A fitted model's guesses for real and hypothetical materials (not simulated directly).

Compound, Symmetry, Case, Theory, Result
triclinic Mg2RhCrO4, No. 1, -, ML-r²SCAN+U, effective hole mass 2.9 m0
monoclinic Ca2Cu2Sn2HgTe7, No. 14, carriers: holes, "ML-HSE06 with spin-orbit coupling where it matters, averaged at 300 K, over all directions", direction-averaged hole mass from HSE06 0.5 m0
rhombohedral Cs6CdTl6Sn6, No. 148, -, ML-DFT-r2SCAN, effective hole mass 1.4 m0
orthorhombic Nb2Te6Mo2C9Se11, No. 59, -, ML-r²SCAN+rVV10, effective hole mass 0.9 m0